Compound, Theory, Remark, Result
Al0.75Ga0.25As/Hg0.125Zn0.875S0.6875Se0.3125 on GaP(001), ML-HSE06+SOC, this method failed a lab check, conduction band offset (Hg0.125Zn0.875S0.6875Se0.3125 relative to Al0.75Ga0.25As) -0.08 eV
"Cd0.1875Mg0.8125S/GaAs0.625P0.375 heterojunction, strained to InP (001)", ML-HSE06+SOC, this method failed a lab check, conduction band offset (GaAs0.625P0.375 relative to Cd0.1875Mg0.8125S) -0.43 eV
"CdS/In0.5625Ga0.4375As0.8125Sb0.1875 heterojunction, strained to GaAs (001)", ML-HSE06+SOC, this method failed a lab check, conduction band offset (In0.5625Ga0.4375As0.8125Sb0.1875 relative to CdS) 0.17 eV
"In0.8125Ga0.1875As0.4375P0.5625/In0.25Al0.75As0.5Sb0.5 heterojunction, strained to InP (001)", ML-HSE06+SOC, this method failed a lab check, conduction band offset (In0.25Al0.75As0.5Sb0.5 relative to In0.8125Ga0.1875As0.4375P0.5625) 0.85 eV